Within ML-r2SCAN+SOC, Rb2SiO6H6 (R-3, no. 148) is found to have a valence-band spin-splitting coefficient α of 0.0000 eV Å.